Task: estimate the ML-DFT (r2SCAN) result for Al1 Mn2 Sc3 (space group #191).
Answer: electronic DOS at the Fermi energy 0.708 per eV per atom

Task: estimate the ML-DFT (r2SCAN) result for CaMg8Cu4 (space group I4/mmm).
Answer: electronic DOS at the Fermi energy 0.438 per eV per atom

Q: What does ML-DFT (r2SCAN) give for Pt4 Rh1 Zn1 (space group #12)?
A: The electronic DOS at the Fermi energy is 1.03 per eV per atom.

Task: estimate the ML-DFT (r2SCAN) result for Os2 Sc2 Y1 (space group #70).
Answer: electronic DOS at the Fermi energy 0.519 per eV per atom

Task: estimate the ML-DFT (r2SCAN) result for Fe3 Mg1 Ru4 (space group #166).
Answer: electronic DOS at the Fermi energy 0.706 per eV per atom

Task: estimate the ML-DFT (r2SCAN) result for Ga4 Mg3 (space group #12).
Answer: electronic DOS at the Fermi energy 0.313 per eV per atom

Task: estimate the ML-DFT (r2SCAN) result for Ba1 Bi6 Co1 O2 (space group #187).
Answer: electronic DOS at the Fermi energy 0.307 per eV per atom

Q: What does ML-DFT (r2SCAN) give for Cu1 Ga2 Pt9 (space group #123)?
A: The electronic DOS at the Fermi energy is 0.90 per eV per atom.

Q: What does ML-DFT (r2SCAN) give for Mg2RuRb (space group P63/mmc)?
A: The electronic DOS at the Fermi energy is 0.615 per eV per atom.

Task: estimate the ML-DFT (r2SCAN) result for In1 Ir1 Li2 (space group #216).
Answer: electronic DOS at the Fermi energy 0.312 per eV per atom

Task: estimate the ML-DFT (r2SCAN) result for In1 Sb1 V2 (space group #40).
Answer: electronic DOS at the Fermi energy 0.422 per eV per atom

Q: What does ML-DFT (r2SCAN) give for Np2Cr3Ir (space group P63/mmc)?
A: The electronic DOS at the Fermi energy is 0.88 per eV per atom.

Task: estimate the ML-DFT (r2SCAN) result for HfNb3Sn2N2 (space group P3m1).
Answer: electronic DOS at the Fermi energy 0.458 per eV per atom

Q: What does ML-DFT (r2SCAN) give for Ca1 Mg6 Zn2 (space group #39)?
A: The electronic DOS at the Fermi energy is 0.424 per eV per atom.

Q: What does ML-DFT (r2SCAN) give for ordered TiAl<sub>2.5</sub>Ga<sub>1.5</sub>Cr<sub>2</sub>Ag<sub>3</sub> (space group #47)?
A: The electronic DOS at the Fermi energy is 0.359 per eV per atom.

Q: What does ML-DFT (r2SCAN) give for Sc2RhMg3 (space group R-3m)?
A: The electronic DOS at the Fermi energy is 0.75 per eV per atom.

Q: What does ML-DFT (r2SCAN) give for Ca1 La1 Pt1 Si2 (space group #12)?
A: The electronic DOS at the Fermi energy is 0.464 per eV per atom.

Task: estimate the ML-DFT (r2SCAN) result for Ca8TiN4 (space group I4/m).
Answer: electronic DOS at the Fermi energy 0.298 per eV per atom

Task: estimate the ML-DFT (r2SCAN) result for Ga2 Ni1 Sc4 Zn1 (space group #166).
Answer: electronic DOS at the Fermi energy 0.479 per eV per atom

Q: What does ML-DFT (r2SCAN) give for Ti2Zn3Ir (space group R-3m)?
A: The electronic DOS at the Fermi energy is 0.642 per eV per atom.

Q: What does ML-DFT (r2SCAN) give for Ni1 Pd1 Pt1 Zn1 (space group #216)?
A: The electronic DOS at the Fermi energy is 0.72 per eV per atom.

Task: estimate the ML-DFT (r2SCAN) result for BaSb2 (space group Imma).
Answer: electronic DOS at the Fermi energy 0.180 per eV per atom

Task: estimate the ML-DFT (r2SCAN) result for Ga3 Ni1 Sr3 (space group #12).
Answer: electronic DOS at the Fermi energy 0.634 per eV per atom

Task: estimate the ML-DFT (r2SCAN) result for Ca11Ag9Zn4 (space group Cmmm).
Answer: electronic DOS at the Fermi energy 0.611 per eV per atom